| crystal | space group | system | method | remark | result |
|---|---|---|---|---|---|
| Ba2GeSe4 | Ama2 | - | ML-r2SCAN+rVV10 | - | hole effective mass m_p* 1.39 m0 |
| In0.1875Ga0.8125As0.5625P0.4375/In0.25Al0.75As0.25P0.75 heterojunction on InP(110) | - | - | ML-HSE06 + SOC | this method failed a lab check | conduction-band edge of In0.25Al0.75As0.25P0.75 above that of In0.1875Ga0.8125As0.5625P0.4375 0.45 eV |
| trigonal PtHf5Pd6S24 | No. 162 | temperature: 300 | ML-r2SCAN+rVV10 | - | isotopically pure average lattice thermal conductivity at 300 K (r2SCAN, BTE) 10.3 W m-1 K-1 |
| 4H SiC(11-20)/cubic RbCl(100) interface | - | - | ML-r2SCAN+rVV10 with HSE06 band edges | - | valence-band edge of SiC above that of RbCl 2.97 eV |
| LuTaO4 | P2/c | Ta on Lu's site | ML-r2SCAN with HSE06 band edges | further charges may be stable | (0/-) CTL above the VBM 5.04 eV |
| hexagonal ruthenium (Ru) | No. 194 | indium dissolved at low concentration | ML-r2SCAN | - | impurity solution energy relative to its pure element 1.22 eV |
| α-Ta(100) grown on hexagonal Ru(0001) | - | - | ML-r2SCAN+rVV10 | this method failed a lab check | work of separation per unit area 5.00 J m-2 |
| Si3W/amorphous SiO2 | - | - | ML-r2SCAN | a learned potential made the glass | unrelaxed W_sep 0.50 J m-2 |